These calculated values have been blurred a little, so none is exact

monoclinic HfO2, first-neighbour pair formed by the Cu interstitial and N occupying one O site / approximate HSE06 / +1/0 level below the conduction band minimum 3.87 eV
4H-SiC, O_C-N_i pair / approximate HSE06 (remark: O_C–N_i(+1) can rearrange into a lower defect; O_C–N_i can rearrange into a lower defect; N_i can rearrange into a lower defect) / stabilization energy of the pair in O_C(+2) + N_i(-1) → O_C–N_i(+1) 2.8 eV